1. O5 Pd1 Pr2 Sr1 in No. 127, (101) surface: ML-r2SCAN CO adsorption energy using the regularized-restored SCAN (r²SCAN) functional -1.97 eV
2. N3 Ni2 Y2 in No. 123, (113) surface: ML-RPBE RPBE adsorption energy of OH -0.94 eV
3. A15 molybdenum, (100) surface: ML-RPBE RPBE ΔE_ads(*H) -0.70 eV
4. Fe4 Mn1 Ti1 in No. 156, (11-21) surface: ML-RPBE RPBE adsorption energy of COOH -1.58 eV